Surrogate-model predictions

zinc blende ZnSe, interstitial Zr diffusion, singly positive by ML-DFT (r2SCAN) -> migration barrier 1.5 eV